ML-r²SCAN+rVV10 predicts that CsRbTcCl5F (I4mm) has a predicted VBM–CBM gap of 2.04 eV.
an ML model of a dielectric-dependent hybrid with spin–orbit coupling predicts that the NaTa0.25Sb0.75O3/SrTiO3 heterojunction (substrate: CaTiO3(001)) (remark: this method failed a lab check) has a VBM of NaTa0.25Sb0.75O3 relative to SrTiO3 of -1.14 eV.